Estimated by a model fitted to DFT

{"compound": "hexagonal LaZn₅ (0001)/hexagonal Dy (0001)", "method": "ML-predicted r2SCAN+rVV10", "work of separation [J/m²]": 2.74}